Estimated by a model fitted to DFT

Crystal & Theory & Remark & Interface separation energy [J/m2] \\
\hline
rhombohedral CuAlO$_{2}$ (01-12) grown on orthorhombic CaSnO$_{3}$ (010) & ML-estimated r²SCAN+rVV10 & - & 1.52 \\
orthorhombic ZrSi (001) grown on orthorhombic Sr$_{2}$SnS$_{4}$ (010) & ML-estimated r²SCAN+rVV10 & this method failed a lab check: work of separation & 0.99 \\
tetragonal AgIn$_{5}$Se$_{8}$ (001) grown on orthorhombic SrSnO$_{3}$ (010) & ML-estimated r²SCAN+rVV10 & - & 0.61 \\
tetragonal Zr$_{5}$Te$_{4}$ (100) grown on cubic Nb$_{3}$Te (100) & ML-estimated r²SCAN+rVV10 & - & 1.42 \\
hexagonal Nb$_{3}$Se$_{4}$ (10-10) grown on orthorhombic CdP$_{2}$ (010) & ML-estimated r²SCAN+rVV10 & this method failed a lab check: work of separation & 1.15 \\
cubic HoMg (100) grown on cubic TaIr$_{3}$ (110) & ML-estimated r²SCAN+rVV10 & - & 4.69 \\
cubic TiW (111) [bcc (111)] grown on tetragonal NbIr (100) & ML-estimated r²SCAN+rVV10 & - & 5.88 \\
R-3m Y2C(0001) on Cmc21 Bi2SiO5(110) & ML-estimated r²SCAN+rVV10 & this method failed a lab check: work of separation & 3.45 \\
cubic ZnGa$_{2}$O$_{4}$ (111) grown on orthorhombic MgNb$_{2}$O$_{6}$ (100) & ML-estimated r²SCAN+rVV10 & - & 3.1 \\
orthorhombic AlTaO$_{4}$ (010) grown on SiO$_{2}$ (101) (I-42d) & ML-estimated r²SCAN+rVV10 & - & 2.57 \\
hexagonal Hf (10-11) grown on trigonal Tm$_{2}$O$_{2}$S (0001) & ML-estimated r²SCAN+rVV10 & this method failed a lab check: work of separation & 2.83 \\
orthorhombic Ag$_{3}$PS$_{4}$ (100) grown on cubic Ag$_{2}$O (100) & ML-estimated r²SCAN+rVV10 & - & 1.17 \\
cubic YNi$_{2}$ (110) grown on cubic ScAl$_{3}$ (111) & ML-estimated r²SCAN+rVV10 & - & 3.45 \\
cubic DyH$_{2}$ (110) grown on cubic Cs (100) & ML-estimated r²SCAN+rVV10 & - & 0.44 \\
hexagonal Ru (10-10) grown on hexagonal CdSe (10-10) & ML-estimated r²SCAN+rVV10 & this method failed a lab check: work of separation & 2.06 \\
orthorhombic SrSn (001) grown on trigonal MgAl$_{2}$C$_{2}$ (10-11) & ML-estimated r²SCAN+rVV10 & this method failed a lab check: work of separation & 0.96 \\